Crystal  Functional  Remark  Result
interface of Ga₀.₁₈₇₅In₀.₈₁₂₅As with In₀.₇₅Al₀.₁₈₇₅Ga₀.₀₆₂₅As, (110) orientation, at the in-plane lattice constant of InP  ML-HSE06 + SOC  this method failed a lab check  conduction band offset of In₀.₇₅Al₀.₁₈₇₅Ga₀.₀₆₂₅As with respect to In₀.₈₁₂₅Ga₀.₁₈₇₅As 0.22 eV
interface of GaSb with In₀.₆₂₅Al₀.₃₇₅As₀.₆₂₅Sb₀.₃₇₅, (001) orientation, at the in-plane lattice constant of In₀.₉₃₇₅Al₀.₀₆₂₅As  ML-HSE06 + SOC  this method failed a lab check  conduction band offset of In₀.₆₂₅Al₀.₃₇₅As₀.₆₂₅Sb₀.₃₇₅ with respect to GaSb -0.33 eV